Output of a DFT surrogate for possibly hypothetical materials (not first-principles results)

With ML-HSE06 on a learned potential's paths, we obtain for Sr migration by the vacancy mechanism in Sr2ZrSnO6 (space group Fm-3m) (charge: 2, path: the easiest) a migration barrier of 3.11 eV.
Calculations on Te migration by the interstitial mechanism in Ge3SiTe6 (space group R-3) (path: the easiest) with ML-HSE06 on a learned potential's paths yield a migration barrier of 0.46 eV.
Calculations on Ag migration by the vacancy mechanism in AgCd2BS4 (space group Pmn21) (charge: 1, path: the easiest) with ML-r2SCAN on a learned potential's paths yield a migration barrier of 0.91 eV.
Calculations on migration of the B vacancy in CaB₂S₄ (space group P2₁/c) (ion charge: 2, path: the easiest) with ML-HSE06 on a learned potential's paths yield a migration barrier of 1.37 eV.
Calculations on O migration by the vacancy mechanism in LuInO3 (space group C2/c) (charge: -2, path: the easiest) with ML-r2SCAN on a learned potential's paths yield a migration barrier of 0.75 eV.
Calculations on Ca migration by the vacancy mechanism in CaLu2O4 (space group Pnma) (charge: 2, path: the easiest) with ML-r2SCAN on a learned potential's paths yield a migration barrier of 0.82 eV.
Calculations on migration of the Y vacancy in Pd₃Y₂Ge₅ (space group Ibam) (path: the easiest) with ML-r2SCAN on a learned potential's paths yield a migration barrier of 2.40 eV.
With ML-r2SCAN+rVV10 on a learned potential's paths, we obtain for interstitial Se diffusion in SnAg₂CaSe₄ (space group I-4) (path: the easiest) a migration barrier of 0.34 eV.
Calculations on interstitial Cu diffusion in Cu₂La₂SrBaTe₆ (space group Pmc2₁) (ion charge: 1, path: the easiest) with ML-HSE06 on a learned potential's paths yield a migration barrier of 0.43 eV.
Calculations on migration of the O vacancy in Na₂Sr₂O₆ (space group I2₁3) (ion charge: 2, path: the easiest) with ML-HSE06 on a learned potential's paths yield a migration barrier of 0.91 eV.
With ML-r2SCAN on a learned potential's paths, we obtain for H migration by the vacancy mechanism in C11H9BrN2O2 (space group P-1) (charge: 3, path: the easiest) a migration barrier of 0.69 eV.
Calculations on interstitial Ni diffusion in NiSi (space group P6₃/m) (path: the easiest) with ML-r2SCAN on a learned potential's paths yield a migration barrier of 0.91 eV.
With ML-r2SCAN on a learned potential's paths, we obtain for Si migration by the vacancy mechanism in Ti2FeCoSi (space group R3m) (path: the easiest) a migration barrier of 2.23 eV.
Calculations on interstitial Al diffusion in Al₃Ni₂ (space group P-3m1) (path: the easiest) with ML-r2SCAN on a learned potential's paths yield a migration barrier of 0.63 eV.
With ML-HSE06 on a learned potential's paths, we obtain for migration of the N vacancy in FeN₄ (space group C2/c) (path: the easiest) a migration barrier of 0.82 eV.
Calculations on migration of the Sr vacancy in RhPrSr₃S₆ (space group R-3c) (ion charge: 2, path: the easiest) with ML-HSE06 on a learned potential's paths yield a migration barrier of 1.35 eV.